ML-r²SCAN+rVV10 predicts that melt-quenched amorphous tellurium strontium oxide (Sr/(Te+Sr) = 0.42) (remark: a learned potential made the glass) has a ΔE$_{form}$ of -1.93 eV atom⁻¹.
ML-r²SCAN+rVV10 gives R-3m MoB2(10-14) on Fd-3m Si(100), fit 4 (remark: this method failed a lab check) an interfacial work of separation of 2.64 J/m².
ML-HSE06+SOC gives Si0.375Ge0.625/In0.25Ga0.75As on In0.5625Al0.4375P(001) (remark: this method failed a lab check) a CBO (In$_{0.25}$Ga$_{0.75}$As − Si$_{0.375}$Ge$_{0.625}$) of -0.10 eV.
ML-r²SCAN gives a (310)-oriented surface of orthorhombic SiC (Cmc2$_{1}$) a valence band maximum below the vacuum level of 5.45 eV.
ML-r²SCAN gives melt-quenched amorphous SiTaYON (22.89 at.% Si, 8.83 at.% Ta, 0.98 at.% Y, 63.26 at.% O and 4.04 at.% N) (remark: a learned potential made the glass) an energy of formation per atom of -2.80 eV atom⁻¹.
ML-r²SCAN gives tetragonal GdRbS$_{4}$ (P4/nbm) a bulk modulus B$_{0}$ of 44.1 GPa.
ML-r²SCAN+rVV10 predicts that amorphous Sr65Al35 oxynitride with 38% N (remark: a learned potential made the glass) has a modulus of elasticity of 72 GPa.
ML-r²SCAN+rVV10 gives HfSiO$_{4}$ (101) with a Sb$_{2}$S$_{3}$ (100) overlayer (remark: this method failed a lab check) an interfacial work of separation of 0.58 J/m².
ML-r²SCAN predicts that the (101) surface of CeAl12 (I4/mmm) has an oxygen adsorption energy calculated with the r²SCAN functional of -2.09 eV.
ML-r²SCAN+rVV10 gives C13H13ClIn2O2 (P21) a conduction-band effective mass of 4.3 m₀.
ML-r²SCAN+rVV10 with HSE06 band edges predicts that MoTe$_{2}$ monolayer/NbS$_{2}$ (remark: this method failed a lab check) has an n-type Schottky barrier of 1.41 eV.
ML-r²SCAN with HSE06 band edges gives Cl incorporated on the Se sublattice in orthorhombic PtGeSe (Pca2$_{1}$) (growth conditions giving the lowest defect formation energy) (remark: further charges may be stable) an energy of defect formation with the Fermi level at the gap centre of 0.39 eV.
ML-r²SCAN+rVV10 gives a (010)-oriented surface of orthorhombic InZn$_{2}$Co (Pmmn) a surface energy σ of 1.16 J/m².
ML-r²SCAN with HSE06 band edges gives a native F interstitial in rhombohedral VSr$_{2}$Si$_{2}$OF$_{15}$ (R3) (growth conditions giving the lowest defect formation energy) (remark: further charges may be stable) an energy of defect formation with the Fermi level at the gap centre of 2.14 eV.
ML-r²SCAN gives hexagonal Hf$_{3}$YCaN$_{5}$ (P6$_{3}$mc) a predicted bandgap of 0.00 eV.
ML-r²SCAN gives orthorhombic Ag$_{2}$Sr$_{2}$Cl$_{3}$F$_{3}$ (Amm2) (remark: without LO-TO splitting) an ω$_{max}$(Γ) of 324 cm^-1.